Machine-learning estimates, not calculations

Task: estimate the ML-predicted HSE06 result for the Na-K pair (Na<sub>Si</sub>–K<sub>i</sub>) in α-quartz silicon(IV) oxide (remark: shallow levels aren't counted).
Answer: (1+/0) level relative to the valence band maximum 1.05 eV

Q: What does ML-estimated HSE06 give for the H-Li pair (H<sub>i</sub>–Li<sub>i</sub>) in alpha-gallium mononitride (remark: shallow levels aren't counted)?
A: The (2+/0) level relative to the valence band maximum is 2.21 eV.

Q: What does estimated HSE06 give for Mo on Zr's site next to Ta on Zr's site in monoclinic ZrO2 (P21/c) (remark: shallow levels aren't counted)?
A: The (3+/2+) level relative to the valence band maximum is 2.59 eV.

Task: estimate the ML-estimated HSE06 result for the Se-Na pair (Se<sub>Si</sub>–Na<sub>i</sub>) in diamond cubic elemental silicon (remark: shallow levels aren't counted).
Answer: (1+/0) level relative to the valence band maximum 1.06 eV

Task: estimate the surrogate HSE06 result for the Cl-Na pair (Cl<sub>O</sub>–Na<sub>i</sub>) in A-lanthanum sesquioxide (remark: shallow levels aren't counted).
Answer: (4+/2+) level relative to the valence band maximum 0.42 eV

Task: estimate the ML-estimated HSE06 result for the Hf-Cu pair (Hf<sub>O</sub>–Cu<sub>i</sub>) in polar orthorhombic hafnium(IV) oxide (Pca2<sub>1</sub>, #29) (remark: shallow levels aren't counted).
Answer: (1-/2-) level relative to the valence band maximum 5.13 eV

Q: What does ML-predicted HSE06 give for the Mg-Ti pair (Mg<sub>Mo</sub>–Ti<sub>Mo</sub>) in molybdenite (moly disulfide) (P6<sub>3</sub>/mmc, #194) (remark: shallow levels aren't counted)?
A: The acceptor ionization energy (0/1-) is 0.03 eV.

Task: estimate the ML-predicted HSE06 result for the F-Zr pair (F<sub>N</sub>–Zr<sub>Si</sub>) in sinoite (disilicon dinitride oxide) (remark: shallow levels aren't counted).
Answer: (0/2-) level relative to the valence band maximum 4.97 eV

Q: What does estimated HSE06 give for the Ga-Mo pair (Ga<sub>Ge</sub>–Mo<sub>Ge</sub>) in argutite (germanium(IV) oxide) (remark: shallow levels aren't counted)?
A: The (1+/0) level relative to the valence band maximum is 2.68 eV.

Task: estimate the ML-predicted HSE06 result for the Hf-Te pair (Hf<sub>Sn</sub>–Te<sub>O</sub>) in rutile tin(IV) oxide (P4<sub>2</sub>/mnm, #136) (remark: shallow levels aren't counted).
Answer: (4+/2+) level relative to the valence band maximum 0.74 eV

Q: What does ML-predicted HSE06 give for the K-Zn pair (K<sub>Si</sub>–Zn<sub>Si</sub>) in β-trisilicon tetranitride (remark: shallow levels aren't counted)?
A: The (4-/5-) level relative to the valence band maximum is 3.65 eV.

Task: estimate the estimated HSE06 result for the Mg-P pair (Mg<sub>Zn</sub>–P<sub>S</sub>) in cubic zinc monosulfide (remark: shallow levels aren't counted).
Answer: acceptor ionization energy (0/1-) 0.88 eV

Task: estimate the estimated HSE06 result for Ti on In's site next to interstitial Cr in bixbyite In2O3 (Ia-3) (remark: shallow levels aren't counted).
Answer: (4+/3+) level relative to the valence band maximum 0.97 eV

Task: estimate the estimated HSE06 result for the C-Sn pair (C<sub>O</sub>–Sn<sub>Y</sub>) in bixbyite yttrium sesquioxide (remark: shallow levels aren't counted).
Answer: (7+/5+) level relative to the valence band maximum 1.31 eV

Task: estimate the ML-predicted HSE06 result for the As-N pair (As<sub>F</sub>–N<sub>F</sub>) in alpha-calcium difluoride (remark: shallow levels aren't counted).
Answer: (2-/4-) level relative to the valence band maximum 6.87 eV

Task: estimate the estimated HSE06 result for the S-Sc pair (S<sub>Si</sub>–Sc<sub>Ge</sub>) in zinc-blende Si<sub>0.5</sub>Ge<sub>0.5</sub> (F-43m, #216) (an ordered alloy) (remark: shallow levels aren't counted).
Answer: (1+/0) level relative to the valence band maximum 0.82 eV